Rough figures, taken from calculations and perturbed at random.

Density functional theory with approximate r2SCAN (VASP, relaxed) puts the segregation energy relative to the bulk for In in a void of the film (site 3, with 4 Ti, 3 Ge and 3 Si as neighbours) at a contact of amorphous Ti0.50(Si,Ge)0.50 on Si0.5Ge0.5, sample 17 at about -1.50 eV.
Checked the approximate HSE06 + SOC segregation energy relative to the bulk for P_Si at the a-Ni0.50(Si,Ge)0.50/Si0.5Ge0.5 contact (sample 3, plane 1, site 3, neighbors: 3 Ni, 2 Ge, 1 Si) and got about -1.39 eV.
For the P-doped a-Ti0.50Si0.50/Si contact (wide-cell sample 5, dopant on Si site 7 in plane 4, with 4 Si neighbors), the segregation energy relative to the bulk at the approximate r2SCAN (VASP, unrelaxed, k points: 3) level of theory is about -0.19 eV.
For the segregation energy relative to the bulk for Se for Ge in the film (site 3, with 4 Ti and 3 Si as neighbours) at a contact of amorphous Ti0.50(Si,Ge)0.50 on Si0.5Ge0.5, wide sample 3, the approximate HSE06 + SOC value is about -1.7 eV.
The entry for a-Ti0.50Si0.50/Si contact sample #3 with Si-site S in the film (site #5, neighbors 8 × Ti, 1 × Si) records the approximate HSE06 + SOC segregation energy relative to the bulk as about -3.4 eV.
The segregation energy relative to the bulk obtained with approximate HSE06 + SOC for Sb for Si in the film (site 9, with 6 Ti and 3 Si as neighbours) at a contact of amorphous Ti0.50Si0.50 on Si, sample 1 is -0.1 eV.
Result for S for Ge in the film (site 6, with 3 Ti and 4 Ge as neighbours) at a contact of amorphous Ti0.50(Si,Ge)0.50 on Si0.5Ge0.5, sample 1, approximate r2SCAN (VASP, relaxed) level, segregation energy relative to the bulk: -2.18 eV.
The approximate r2SCAN (VASP, relaxed) segregation energy relative to the bulk for Ga for Si in plane 4 (site 2, with 2 Ge and 2 Si as neighbours) at a contact of amorphous Ni0.50(Si,Ge)0.50 on Si0.5Ge0.5, sample 1 is -0.5 eV.
Using approximate r2SCAN (VASP, relaxed), we find that the segregation energy relative to the bulk for Si0.5Ge0.5 contacted by amorphous Ti0.50(Si,Ge)0.50 with antimony substituted for germanium at site 5 of the film (adjacent to 2 Ti, 2 Ge and 2 Si, wide sample 9) is -1.22 eV.
The approximate r2SCAN (VASP, relaxed, force limit: 0.01, spin orbit: False) segregation energy relative to the bulk for Si0.5Ge0.5 contacted by amorphous Ti0.50(Si,Ge)0.50 with antimony substituted for germanium at site 4 of the film (adjacent to 1 Ti, 3 Ge and 1 Si, wide sample 8) is -1.4 eV.
Approximate HSE06 + SOC puts the segregation energy relative to the bulk for silicon contacted by amorphous Ti0.50Si0.50 (sample 14) with Sb in place of Si at site 4 of plane 3 (4 neighboring Si atoms) at about -0.81 eV.
For the segregation energy relative to the bulk of a-Y0.33Si0.67/Si contact sample #4 with Si-site P in the film (site #3, neighbors 3 × Y, 3 × Si), approximate r2SCAN (VASP, relaxed) yields -1.08 eV.
Entry for the B-for-Ge substitution at plane 4, site 3 (3 Ge + 1 Si coordination) in a-Ti0.50(Si,Ge)0.50-on-Si0.5Ge0.5 contact sample 3: approximate r2SCAN (VASP, unrelaxed, k points: 2) segregation energy relative to the bulk = about -0.22 eV.
